ML-hybrid DFT (HSE06) gives Ta2O5 (C2) an ε∞ of 4.80.
ML-DFT (r2SCAN) gives CuZnP2O7 (C2, No. 5) an ε∞ of 3.42.
ML-r2SCAN+U and HSE06 predicts that Cu4MgTa3O12 (R3, No. 146) has an ε∞ of 5.69.
ML-r2SCAN and HSE06 gives Na3CeSb2 (P-3m1, No. 164) an ε∞ of 9.7.
ML-hybrid DFT (HSE06) predicts that Al2BiB2Se4S2 (Cm, No. 8) has an ε∞ of 6.86.
ML-r2SCAN+U and HSE06 predicts that Cu2Cr2GeO6 (C2/m, No. 12) has an ε∞ of 4.55.
ML-hybrid DFT (HSE06) gives GeSe2O6F2 (P21/c, No. 14) an ε∞ of 2.81.
ML-hybrid DFT (HSE06) predicts that PbIn2S4 (C2/m) has an ε∞ of 8.01.
ML-hybrid DFT (HSE06) predicts that Fr2NaGaF6 (R-3m, No. 166) has an ε∞ of 2.28.
ML-r2SCAN+U and HSE06 predicts that FePdF6 (R-3, No. 148) has an ε∞ of 3.40.
ML-r2SCAN+U+rVV10 and HSE06 gives Fe3(MoO4)2(OH)5·2H2O (P1, No. 1) an ε∞ of 3.49.
ML-r2SCAN and r2SCAN+rVV10 gives GaGe2Si4As (I-4, No. 82) an ε∞ of 12.9.
ML-hybrid DFT (HSE06) predicts that Pd2VO(P2O7) (P21/c) has an ε∞ of 3.68.
ML-hybrid DFT (HSE06) gives HfZrGeO6 (P321, No. 150) an ε∞ of 4.22.
ML-hybrid DFT (HSE06) gives LiBS2 (R-3c, No. 167) an ε∞ of 4.00.
ML-DFT (r2SCAN) predicts that Tl3Y2PuSe6 (C2/m, No. 12) has a high-frequency dielectric constant ε∞ (r2SCAN) of 7.40.
ML-r2SCAN and r2SCAN+rVV10 gives ordered BeSiSb1.5P0.5 (P-1, No. 2) an ε∞ of 11.9.
ML-hybrid DFT (HSE06) gives Na3TaNbAg3Se8 (P-4m2, No. 115) an ε∞ of 4.12.
ML-DFT (r2SCAN) predicts that Li3SbO4 (I-43m, No. 217) has an ε∞ of 3.31.
ML-PBE0 gives NdAlO3 (R32) an ε∞ of 4.00.
ML-r2SCAN+U and HSE06 predicts that Co2P3O8 (C2/m, No. 12) has an ε∞ of 2.93.
ML-hybrid DFT (HSE06) predicts that TlMgCrF6 (Ima2, No. 46) has an ε∞ of 2.45.
ML-hybrid DFT (HSE06) predicts that Ca4B6O13 (I-43m, No. 217) has an ε∞ of 2.68.
ML-HSE06, on the structure from r2SCAN+U predicts that Ni8O7 (Fm-3m) has an ε∞ of 5.93.